Machine-learning estimates, not calculations

## hexagonal niobium nitride (10-10)/orthorhombic Te2SO7(010)
ML-estimated r²SCAN+rVV10 results
remark: this method failed a lab check: work of separation
work of separation per unit area: 0.48 J/m^2